compound & space group & theory & result \\
\hline
KNi(SO4)2 & No. 147 & ML-r2SCAN+U and HSE06 & static relative permittivity 8.5 \\
Th3Ni3Bi4 & No. 220 & ML-r2SCAN+rVV10 & electron effective mass 0.58 mₑ \\